README: all listed values are machine-learned estimates of what the stated method would give and should not be cited as calculations or measurements. Some random noise has been added.

With exchange and correlation described by surrogate HSE06, the binding energy (positive if they attract) (between neutral defects) for the Sc(i)–Ru(i) complex in Si is 1.2 eV.
Our surrogate HSE06 estimate of the vacancy-dopant cluster binding energy (amount by which the neutral cluster lies below all its isolated neutral parts) for a cluster of one S and two Mg substituted next to a vacancy in Ge is about 5.1 eV.
Surrogate HSE06 predicts the binding energy (positive if they attract) (between neutral defects) for the Sb_{Si}-Zn_{Ge} associate in zinc-blende Si0.5Ge0.5 (F-43m, ordered alloy) to be 1.8 eV.
The value we adopt for the surrogate HSE06 binding energy Eb for neutral defects (energy cost of separating the pair) of the C_Ge–Sᵢ pair in zinc-blende SiGe (long-range-ordered alloy) is 1.0 eV.
If you need the total neutral-cluster binding energy for a cluster of two Mg substituted next to a vacancy in diamond cubic Si (Fd-3m), surrogate HSE06 gives 4.55 eV.
The surrogate HSE06 prediction for the pairing energy for neutral pair from neutral constituents (positive means attraction) of the Cl–Ga complex (Cl$_{i}$–Ga$_{Si}$) in diamond cubic Si is about 1.1 eV.
For Sn on Si's site next to Sr on Si's site in diamond cubic Si (Fd-3m), the surrogate HSE06 complex binding energy (> 0 is attractive) for neutral defects is 0.35 eV.
Applied to the Ni-Ca pair (Ni(Ge)–Ca(Ge)) in zinc-blende Si0.5Ge0.5 (ordered alloy structure), surrogate HSE06 gives the binding energy (positive if they attract) (between neutral defects) as about 1.1 eV.
Result for a pair made of interstitial aluminum and substitutional aluminum on the silicon site in zincblende SiGe (ordered alloy structure), surrogate HSE06 level, binding energy (positive if they attract) (between neutral defects): 1.90 eV.
The surrogate HSE06 functional places the complex binding energy for neutral pair from neutral constituents (energy released on pairing) for a complex of a cadmium-on-silicon substitution and a sodium-on-germanium substitution (Cd_{Si}–Na_{Ge}) in zinc-blende SiGe (modeled as an ordered alloy) at about 1.7 eV.
Modelling the Re-S pair (Re<sub>Ge</sub>–S<sub>i</sub>) in zincblende Si<sub>0.5</sub>Ge<sub>0.5</sub> (F-43m, cubic, an ordered alloy) with surrogate HSE06, one finds that the binding energy (positive if they attract) (between neutral defects) is 0.62 eV.
Surrogate HSE06 interstitial-to-cluster binding energy for the iron interstitial trapped by a vacant site bordered by two B in substitutional positions in diamond-cubic Ge (Fd-3m) (remark: all defects neutral): 4.1 eV.
The surrogate HSE06 functional places the sequential binding energy (energy with which the preformed neutral cluster holds one further neutral interstitial) for an interstitial platinum atom attached to a dopant-vacancy complex of composition PV in diamond-cubic germanium at about 4.3 eV.
